A fitted model's guesses for known or invented materials

We ran ML-HSE06 on La4Mg4Ru3H22 [P-43m] and found that its estimated band gap with spin-orbit coupling is 1.32 eV.
We ran ML-r²SCAN+U on Lu2CuMnO5 [No. 187] (for T = 300 K) and found that its lattice thermal conductivity is 8.0 W/(m K).
We ran ML-PBEsol+U on RbIrO4 [No. 88] and found that its electronic polarisability is 12.0 Å³ per formula unit.
When Th3Zr2MoSe12 [P21/c] is calculated with ML-r²SCAN+rVV10, the states at Fermi level is 0.129 per eV per atom.